Estimated by a model fitted to DFT

We ran ML-HSE on a Fe interstitial defect next to a Fe interstitial defect in cubic gallium monoarsenide and found that its binding energy (positive if they attract) (Fe_i(+1) + Fe_i(+1) → Fe_i–Fe_i(+2)) is 0 eV.

We ran ML-predicted HSE on a Cl atom occupying a N lattice site next to a S atom occupying a N lattice site in wurtzite aluminium nitride [P6₃mc] and found that its binding energy (positive if they attract) (Cl_N(+1) + S_N(+1) → Cl_N–S_N(+2)) is -0.39 eV.

When C on S's site next to Y on Mo's site in 2H-MoS2 [P63/mmc] is calculated with ML-estimated HSE, the binding energy (positive if they attract) (between neutral defects) is 0.88 eV.

When a vacancy of Si next to interstitial Cu in alpha-quartz SiO2 [P3221] is calculated with surrogate HSE, the binding energy (positive if they attract) (Fermi level at the conduction band's bottom) is 1.54 eV.

We ran ML-predicted HSE on As on Hf's site next to Ba on Hf's site in monoclinic HfO2 [P21/c] and found that its binding energy (positive if they attract) (As_Hf(+1) + Ba_Hf(-2) → As_Hf–Ba_Hf(-1)) is 1.37 eV.

We ran surrogate HSE on an O-site vacancy next to a Mn interstitial defect in wurtzite zinc monoxide and found that its binding energy (positive if they attract) (v_O(0) + Mn_i(0) → v_O–Mn_i(0)) is 0.62 eV.

When Na on Sn's site next to interstitial Sn in α-SnO [P4/nmm] is calculated with surrogate HSE, the binding energy (positive if they attract) (Na_Sn(-1) + Sn_i(+2) → Na_Sn–Sn_i(+1)) is 1 eV.

When Ba on W's site next to interstitial Be in 2H-WSe2 [P63/mmc] is calculated with ML-HSE, the binding energy (positive if they attract) (between neutral defects) is 2.92 eV.